README: all listed values are machine-learned estimates of what the stated method would give and should not be cited as calculations or measurements. Some random noise has been added.

The interstitial trapping energy obtained with ML-estimated HSE06 for the defect in silicon made by adding the S interstitial to a single PV defect (remark: all defects neutral) is about 4.78 eV.
Evaluating the binding energy (separated minus paired, all defects neutral) for the Be_Si substitutional defect paired with Mg on the Ge sublattice at nearest-neighbour distance in SiGe (F-43m) with ML-estimated HSE06 gives 0.8 eV.
The ML-estimated HSE06 value of the pairwise binding energy for Se on a host lattice site immediately neighbouring a single Cu interstitial in Ge (Fd-3m) (remark: all defects neutral) is 0.3 eV.
The ML-estimated HSE06 number for the neutral complex binding energy of substitutional Be on the Ge site in the first coordination shell of As at a site normally held by Ge in SiGe is 1.4 eV.
Q: What is the ML-estimated HSE06 attachment energy (one extra neutral interstitial joining a neutral cluster, positive if bound) for the vacancy-dopant cluster Sb3V in Ge (Fd-3m) after capturing the Ta interstitial? A: about 1.96 eV.
Property: incremental binding energy (separate cluster and interstitial minus the combined complex, all neutral); system: the complex formed when the B_i defect joins the In4V complex in Si (Fd-3m); ML-estimated HSE06 value: 1.4 eV.
The interstitial trapping energy (energy before capture minus energy after, neutral charge states throughout) obtained with ML-estimated HSE06 for interstitial Mo bound to a vacancy with three Ge on neighbouring lattice sites in Si is about 2.62 eV.
ML-estimated HSE06 puts the interstitial trapping energy for interstitial C held at a vacancy whose nearest neighbours include two In in germanium (remark: all defects neutral) at 4.47 eV.
The entry for the dopant-decorated vacancy AlSV in silicon records the ML-estimated HSE06 overall cluster binding energy (all species neutral, positive when more stable than the fully separated parts) as 4.36 eV.
